Surrogate-model predictions

## orthorhombic HfSi(110) on C15 ZrW2(110)
estimated r2SCAN+rVV10 results
work of separation: 4.78 J/m²

## tetragonal BaSrTi2O6(110) [perovskite (100)] on tetragonal BaMoO4(001)
estimated r2SCAN+rVV10 results
work of separation: 1.15 J/m²

## MgB-terminated MgB2(10−14) covered by Cd(0001)
estimated r2SCAN+rVV10 results
remark: this method has passed no lab check, and failed one on pairs that react
work of separation: 1.38 J/m²

## hexagonal HfB2(10-11) on orthorhombic Si2CN4(100)
estimated r2SCAN+rVV10 results
remark: this method failed a lab check: work of separation
work of separation: 2.11 J/m²